formula & symmetry & system & method & remark & result \\
\hline
monolayer GeSe on ZrSiTe & - & - & ML-r2SCAN+rVV10 with HSE06 band edges & this method failed a lab check & Schottky barrier to the conduction band 1.6 eV \\
Li6U3Ge17Se5S6 & Pmmm, #47 & (0 0 1) face & ML-r2SCAN+D4 & - & work function φ 4.5 eV \\
interface of In0.4375Al0.5625As0.375P0.625 with GaPSb (37.5% Sb), pseudomorphic on GaAs(001) & - & - & ML-HSE06 + spin-orbit coupling & this method failed a lab check & Ec(GaP0.625Sb0.375) - Ec(In0.4375Al0.5625As0.375P0.625) 0.2 eV \\
interface of GaAsSb (18.75% Sb) with Al0.3125Ga0.6875As0.25P0.75, pseudomorphic on In0.5Al0.5As(001) & - & - & ML-HSE06 + spin-orbit coupling & this method failed a lab check & Ev(GaAs0.8125Sb0.1875) - Ev(Al0.3125Ga0.6875As0.25P0.75) 0.4 eV \\
Fe2CrO6 & I41/amd & - & ML-r2SCAN+U & - & B0 136 GPa \\
TiAl4Cu11Ni2Rh8 & P4/mmm, #123 & - & ML-HSE & - & predicted Eg 0.0 eV \\
Ga on GaP(001) & - & - & ML-r2SCAN with HSE06 band edges & this method failed a lab check & Schottky barrier to the conduction band 1.3 eV \\
Rh3Al3Sb & R-3m & - & ML-HSE & - & predicted Eg 0.0 eV \\
Ta2Nb3Bi & I-4m2, #119 & - & ML-r²SCAN & - & ρ(300 K) 68 μΩ-cm \\
Zn2TeS & R3m, #160 & Te_Zn & ML-DD-RSH-CAM & further charges may be stable & (1+/0) charge transition level above the VBM 0.6 eV \\
Sr2PdZn & C2/m, #12 & - & ML-r²SCAN & - & B0 28 GPa \\
SrLaMnAlO6 & Amm2 & H on O's site & ML-r2SCAN with HSE06 band edges & further charges may be stable & (1+/0) charge transition level above the VBM 2.4 eV \\
Ba3MoN3 & R-3, #148 & (11-23) face & ML-r²SCAN & - & work function φ 2.3 eV \\
interface of In0.75Al0.25As0.75Sb0.25 with GaSb, pseudomorphic on Al0.75Ga0.25Sb(001) & - & - & ML-HSE06 + spin-orbit coupling & this method failed a lab check & Ec(GaSb) - Ec(In0.75Al0.25As0.75Sb0.25) 0.5 eV \\
MoNi3 on top of 3C-SiC (001) & - & - & ML-r²SCAN & - & interfacial energy γ 1.3 J m-2 \\
barium aluminum borate difluoride & P63/m, #176 & (21-31) face & ML-r²SCAN & - & ionization potential (IP) 6.6 eV \\
Zr3SnO8 & P2, #3 & - & ML-r²SCAN & - & formation energy per atom -3.2 eV per atom \\
amorphous Bi56Zn31La13 oxide & - & - & ML-r2SCAN+rVV10 & a learned potential made the glass & formation energy relative to the pure elements -1.7 eV per atom \\
amorphous Hf0.33Al0.25La0.22Ti0.2O1.77 & - & - & ML-r2SCAN+rVV10 & a learned potential made the glass & E 119 GPa \\
Bi solute in Cu at 900 K & - & - & ML-r²SCAN & - & segregation free energy at grain boundaries (ΔF_seg) -1.0 eV \\
ScZr4N5 & P63/mmc, #194 & - & ML-r²SCAN & - & shear modulus μ 172 GPa \\
Ca4In6Ga9Ir4 & Pm-3m & - & ML-r²SCAN & - & Drude plasma frequency 2.9 eV \\
SrSbO3 & C2/m, #12 & - & ML-r²SCAN & - & predicted Eg 1.2 eV \\
TiSn & P4/mmm, #123 & V_Sn^0, Sn-rich & ML-r²SCAN & - & defect formation enthalpy ΔHf 1.1 eV \\
Na solute in Al at 800 K & - & - & ML-r²SCAN & - & segregation free energy at grain boundaries (ΔF_seg) -0.8 eV \\
amorphous Ga0.5B0.42Zr0.08O1.54 & - & - & ML-r²SCAN & a learned potential made the glass & zero-frequency dielectric constant 9 \\
1L-PdSe2 in contact with Zn (0001) & - & - & ML-r2SCAN+rVV10 & - & rigid work of separation 0.5 J m-2 \\
Sc4AsN3 & P63/mmc, #194 & - & ML-r²SCAN & - & formation energy per atom -1.9 eV per atom \\
V (110)–Sr-terminated SrHfO3 (010) interface & - & - & ML-r2SCAN+rVV10 & this method failed a lab check & W_sep 1.4 J m-2 \\
NiGeSe3 & C2/m, #12 & P_Se & an ML model of the study of a defect (r2SCAN+rVV10, against HSE06's band edges) & further charges may be stable & formation energy of the defect with the Fermi level at mid-gap, under growth conditions that favour it 1.2 eV \\
KSi2O3N & P6322 & N vacancy, in the growth that favours it most & ML-r2SCAN with HSE06 band edges & further charges may be stable & energy of defect formation with the Fermi level at the gap centre 2.8 eV \\
amorphous Sn0.86Zn0.08Ga0.06O1.89 & - & - & ML-r2SCAN with HSE06's shift & a learned potential made the glass; this method failed a lab check & predicted optical band gap (Tauc) 2.2 eV \\